Estimates from a network trained on simulations for real and hypothetical materials (not simulated directly):

We ran ML-r2SCAN+D3 on amorphous Ga0.39Si0.14S0.47 (remark: a learned potential made the glass) and found that its estimated gap without tail states is 2.05 eV.